Estimated by a model fitted to DFT

* P21/c Co2Al9(011) on Fm-3m Al(100): ML-predicted r2SCAN+rVV10 interfacial work of separation 2.29 J/m²
* R-3m PtCoO2(01-12)/I4/mcm thallium indium diselenide (211): ML-predicted r2SCAN+rVV10 (remark: this method failed a lab check: work of separation) interfacial work of separation 0.98 J/m²
* P63/mmc hafnium(10-11)/P63/mmc nickel arsenide (10-11): ML-predicted r2SCAN+rVV10 interfacial work of separation 4.02 J/m²
* interface between cadmium(0001) and Sc-terminated scandium diboride (0001): ML-predicted r2SCAN+rVV10 (remark: this method has passed no lab check, and failed one on pairs that react) interfacial work of separation 2.15 J/m²
* Fm-3m calcium fluoride (110)/P4/nmm lanthanum copper oxysulfide (001): ML-predicted r2SCAN+rVV10 interfacial work of separation 0.64 J/m²
* Fm-3m lithium fluoride (100)/Pca21 PtGeSe(100): ML-predicted r2SCAN+rVV10 interfacial work of separation 0.38 J/m²
* Fm-3m thallium hexachloroplatinate (110)/Pnma bismuth sulfide (100): ML-predicted r2SCAN+rVV10 interfacial work of separation 0.21 J/m²
* C2/m CuAl(10-1)/P63/mmc vanadium phosphide (10-10): ML-predicted r2SCAN+rVV10 interfacial work of separation 2.13 J/m²